# Output of a DFT surrogate for known or invented materials (not first-principles results)

cubic Mn3B7O13F (F-43c, cubic) was studied in ML-HSE, where its ε∞ equals 2.92.

Within ML-r²SCAN, monoclinic Cs2Na2Nd4Nb2O13 (C2/c, monoclinic) is found to have a hole effective mass mp* of 6.5 m₀.

Within ML-r2SCAN with HSE06 band edges, HfCo2 on a β-Ga2O3 (100) substrate (remark: this method failed a lab check) is found to have an n-type Schottky barrier height of 0.15 eV.

Gd4Y2Tl3Bi3O21 (P21/c) was studied in ML-GW (G0W0 from r2SCAN), where its predicted electronic band gap equals 2.36 eV.

hexagonal ScSe2 (P6/mmm, hexagonal) was studied in ML-r²SCAN (remark: without LO-TO splitting), where its top zone-centre optical mode equals 258 cm⁻¹.

amorphous boron barium silicon oxide (B0.75Ba0.13Si0.12O1.495) was studied in ML-r2SCAN+rVV10 (remark: a learned potential made the glass), where its elastic modulus equals 39.4 GPa.

Within ML-r2SCAN+rVV10, Rh (001) in contact with Ta-ended ε-TaN-structured TaN (0001) (remark: this method failed a lab check) is found to have a work of separation of 6.59 J/m^2.

Within ML-HSE, orthorhombic PbScCuSe3 (001) (Pnma, orthorhombic) (from the bulk band edges) is found to have an ionization potential of 4.45 eV.

tetragonal La2Pt3SnGa4 (P-4m2, tetragonal) was studied in ML-r²SCAN, where its plasma frequency ωp equals 4.33 eV.

Within ML-r2SCAN with HSE06 band edges, a substitutional Cl impurity at the O site in trigonal CaSnTeO6 (P312, trigonal) (remark: further charges may be stable) is found to have a (0/1+) charge transition level above the VBM of 3.72 eV.

the tetragonal Ta2Se (001)/rock-salt SrPo (100) contact was studied in ML-r2SCAN+rVV10 with HSE06 band edges (remark: this method failed a lab check), where its n-type Schottky barrier height equals 1.20 eV.

amorphous TaSiScON (19.8 at.% Ta, 7.6 at.% Si, 7.3 at.% Sc, 44.4 at.% O and 20.9 at.% N) was studied in ML-r2SCAN+rVV10 (remark: a learned potential made the glass), where its elastic modulus equals 125 GPa.

Within ML-DD-RSH-CAM, interstitial H in Zr3TiO8 (I-42m) (remark: further charges may be stable) is found to have a (0/1+) charge transition level above the VBM of 4.56 eV.

Within ML-r²SCAN, triclinic KBa4(BO3)3 (P-1, triclinic) is found to have an ε∞ of 3.09.

Within ML-r²SCAN, tetragonal Sc3NbCr4 (314) (I4/mmm, tetragonal) is found to have a work function of 3.38 eV.

Within ML-HSE06+SOC, In0.375Ga0.625N/Al0.875Ga0.125N on In0.0625Ga0.9375N(0001) (remark: this method failed a lab check) is found to have a valence band offset of In0.375Ga0.625N with respect to Al0.875Ga0.125N of 0.80 eV.

orthorhombic VCuGaAl (010) (Pmmm, orthorhombic) was studied in ML-r²SCAN, where its work function equals 4.41 eV.

Within ML-r2SCAN+rVV10 with HSE06 band edges, I4/mmm Ca4P2O(001) on C2/m MgV2O6(001) is found to have a valence band offset of Ca4P2O with respect to MgV2O6 of 3.17 eV.

cubic Sr6Mg23 (Fm-3m, cubic) was studied in ML-r²SCAN, where its bulk modulus equals 29.6 GPa.

amorphous aluminum indium zirconium oxide (Al0.46In0.35Zr0.19O1.595) was studied in ML-r2SCAN+rVV10 (remark: a learned potential made the glass), where its formation energy per atom (E_form) equals -2.81 eV per atom.

Within ML-r²SCAN, rhombohedral Mg3MoO6 (R-3, rhombohedral) is found to have a static dielectric constant κ of 25.0.

amorphous tungsten niobium lanthanum silicon oxide (W0.33Nb0.31La0.3Si0.06O2.335) was studied in ML-r2SCAN+rVV10 (remark: a learned potential made the glass), where its formation energy per atom (E_form) equals -2.89 eV per atom.

A substitutional Cl impurity at the O site in monoclinic BaWTeO5F2 (P2_1/c, monoclinic) was studied in ML-HSE (remark: further charges may be stable), where its (0/1+) charge transition level above the VBM equals 2.98 eV.

Within ML-r²SCAN, amorphous Fe83Zr17 (remark: a learned potential made the glass) is found to have a density ρ of 7.48 g/cm3.

the junction between InP0.6875Sb0.3125 and InP on AlSb(001) was studied in ML-HSE06+SOC (remark: this method failed a lab check), where its valence band offset of InP0.6875Sb0.3125 with respect to InP equals 0.33 eV.

Within ML-r²SCAN, a Cu3Re/a-Al2O3 gate stack (remark: a learned potential made the glass; this method failed a lab check) is found to have an effective metal work function of 4.06 eV.

As on the O site in tetragonal Sr5Sc2Fe3As5O5 (P4/nmm, tetragonal) (in the growth regime where the defect forms most readily) was studied in ML-r2SCAN with HSE06 band edges (remark: further charges may be stable), where its formation energy for EF in the middle of the band gap equals 3.17 eV.

Within ML-r2SCANh, trigonal ordered Ga0.2Al0.8N (P3m1, trigonal) is found to have a static dielectric constant κ of 8.1.

Within ML-r²SCAN, orthorhombic NdAuAg (112) (Pnma, orthorhombic) is found to have a work function of 3.46 eV.

Within ML-HSE06+SOC, the junction between In0.0625Ga0.9375As0.8125P0.1875 and In0.1875Ga0.8125As on AlSb(001) (remark: this method failed a lab check) is found to have a conduction band offset of In0.1875Ga0.8125As with respect to In0.0625Ga0.9375As0.8125P0.1875 of -0.07 eV.

Within ML-r²SCAN, rhombohedral Ti3CrCo10Ni24 (R-3m, rhombohedral) is found to have a plasma frequency ωp of 2.93 eV.

tetragonal Sr2SiPtAu3 (112) (P4/mmm, tetragonal) was studied in an ML model of the study of adsorption in HSE06 (starting from r2SCAN's structures), where its H adsorption energy (HSE06) equals -0.50 eV.